Surrogate-model predictions

| compound | method | work of separation [J/m^2] |
|---|---|---|
| Cmcm Ca3VN3 (010)/R-3m B (10-11) stack | estimated r2SCAN+rVV10 | 2.3 |